Estimates from a network trained on simulations (not calculations):

Compound	Theory	Remark	Valence band lineup (first layer measured from the second layer) [eV]
In₀.₅Ga₀.₅As₀.₉₃₇₅P₀.₀₆₂₅/In₀.₅Al₀.₁₂₅Ga₀.₃₇₅As₀.₆₂₅P₀.₃₇₅ interface on a (001) GaAs substrate	ML-HSE06 with spin–orbit coupling	this method failed a lab check	0.3
AlGaN (Al fraction 0.1875)/InGaN (In fraction 0.125) interface on a (101̄0) ZnO substrate	ML-HSE06 with spin–orbit coupling	this method failed a lab check	-0.2
In₀.₄₃₇₅Ga₀.₅₆₂₅As₀.₉₃₇₅Sb₀.₀₆₂₅/AlAsSb (Sb fraction 0.625) interface on a (001) GaSb substrate	ML-HSE06 with spin–orbit coupling	this method failed a lab check	0.2
InGaN (In fraction 0.1875)/AlGaN (Al fraction 0.875) interface on a (0001) AlN substrate	ML-HSE06 with spin–orbit coupling	this method failed a lab check	1.1
ZnO/In0.125Al0.3125Ga0.5625N on GaN(0001)	ML-HSE06 with spin–orbit coupling	this method failed a lab check	0.2
InGaAs (In fraction 0.3125)/In₀.₀₆₂₅Al₀.₈₇₅Ga₀.₀₆₂₅As interface on a (001) GaAs substrate	ML-HSE06 with spin–orbit coupling	this method failed a lab check	0.6
AlAsP (P fraction 0.5)/InAlP (In fraction 0.3125) interface on a (110) GaAs substrate	ML-HSE06 with spin–orbit coupling	this method failed a lab check	0.1
Si0.0625Ge0.9375/GaAs0.625P0.375 on GaAs(110)	ML-HSE06 with spin–orbit coupling	this method failed a lab check	0.7
In₀.₀₆₂₅Al₀.₉₃₇₅As₀.₂₅Sb₀.₇₅/InAlAs (In fraction 0.6875) interface on a (110) InP substrate	ML-HSE06 with spin–orbit coupling	this method failed a lab check	0.4
SiGe (Ge fraction 0.71875)/SiGe (Ge fraction 0.53125) interface on a (001) Si₀.₅₃₁₂₅Sn₀.₄₆₈₇₅ substrate	ML-HSE06 with spin–orbit coupling	this method failed a lab check	0.1
InGaAs (In fraction 0.5)/HgCdS (Hg fraction 0.0625) interface on a (110) Ge substrate	ML-HSE06 with spin–orbit coupling	this method failed a lab check	1.4
In₀.₅Al₀.₅As₀.₈₇₅P₀.₁₂₅/GaAsSb (Sb fraction 0.75) interface on a (001) InAs₀.₆₈₇₅P₀.₃₁₂₅ substrate	ML-HSE06 with spin–orbit coupling	this method failed a lab check	-0.7
InP/AlAsSb (Sb fraction 0.75) interface on a (001) In₀.₇₅Al₀.₂₅As substrate	ML-HSE06 with spin–orbit coupling	this method failed a lab check	-0.5
GaN/In0.25Al0.125Ga0.625N on ZnO(0001)	ML-HSE06 with spin–orbit coupling	this method failed a lab check	-0.1
Al0.0625Ga0.9375As0.5625Sb0.4375/GaAs0.9375P0.0625 on Al0.875Ga0.125As0.4375Sb0.5625(001)	ML-HSE06 with spin–orbit coupling	this method failed a lab check	0.1
In0.5625Al0.25Ga0.1875As/In0.75Al0.25P on GaSb(001)	ML-HSE06 with spin–orbit coupling	this method failed a lab check	0.3
In0.5Ga0.5P/In0.75Al0.25As0.5625P0.4375 on InP(001)	ML-HSE06 with spin–orbit coupling	this method failed a lab check	0.0
Si0.65625Ge0.3125Sn0.03125/Si0.1875Ge0.8125 on Ge(110)	ML-HSE06 with spin–orbit coupling	this method failed a lab check	-0.2
GaPSb (Sb fraction 0.625)/InAlAs (In fraction 0.25) interface on a (110) Ge₀.₈₇₅Sn₀.₁₂₅ substrate	ML-HSE06 with spin–orbit coupling	this method failed a lab check	0.9
In0.25Ga0.75N/Al0.125Ga0.875N on GaN(10−10)	ML-HSE06 with spin–orbit coupling	this method failed a lab check	0.3
ZnCdSe (Zn fraction 0.875)/AlAs interface on a (001) Ge₀.₉₆₈₇₅Sn₀.₀₃₁₂₅ substrate	ML-HSE06 with spin–orbit coupling	this method failed a lab check	-0.4
ZnSTe (Te fraction 0.875)/In₀.₅Al₀.₅As₀.₃₇₅P₀.₆₂₅ interface on a (001) AlP substrate	ML-HSE06 with spin–orbit coupling	this method failed a lab check	0.7
InAsP (P fraction 0.9375)/AlGaSb (Al fraction 0.6875) interface on a (110) InAs substrate	ML-HSE06 with spin–orbit coupling	this method failed a lab check	-0.7
ZnMgSe (Zn fraction 0.6875)/Al₀.₈₇₅Ga₀.₁₂₅As₀.₂₅P₀.₇₅ interface on a (001) ZnSe substrate	ML-HSE06 with spin–orbit coupling	this method failed a lab check	-0.5
AlGaN (Al fraction 0.8125)/CdZnO (Cd fraction 0.25) interface on a (0001) GaN substrate	ML-HSE06 with spin–orbit coupling	this method failed a lab check	-0.6
In0.75Al0.25P/Al0.3125Ga0.6875As0.4375Sb0.5625 on GaAs(001)	ML-HSE06 with spin–orbit coupling	this method failed a lab check	-1.1
InP/Ge interface on a (001) InP substrate	ML-HSE06 with spin–orbit coupling	this method failed a lab check	-1.0
In₀.₂₅Ga₀.₇₅As₀.₃₁₂₅Sb₀.₆₈₇₅/AlSb interface on a (001) GaSb substrate	ML-HSE06 with spin–orbit coupling	this method failed a lab check	0.3
InAs/AlGaAs (Al fraction 0.625) interface on a (110) Ge substrate	ML-HSE06 with spin–orbit coupling	this method failed a lab check	0.8
Al0.0625Ga0.9375As0.4375P0.5625/In0.0625Al0.4375Ga0.5As0.375P0.625 on In0.625Al0.375As(110)	ML-HSE06 with spin–orbit coupling	this method failed a lab check	0.2
GaSb/In₀.₆₂₅Ga₀.₃₇₅As₀.₄₃₇₅Sb₀.₅₆₂₅ interface on a (110) CdS₀.₅₆₂₅Te₀.₄₃₇₅ substrate	ML-HSE06 with spin–orbit coupling	this method failed a lab check	0.2
In₀.₅Ga₀.₅As₀.₅P₀.₅/GaAs interface on a (001) AlP₀.₅₆₂₅Sb₀.₄₃₇₅ substrate	ML-HSE06 with spin–orbit coupling	this method failed a lab check	-0.3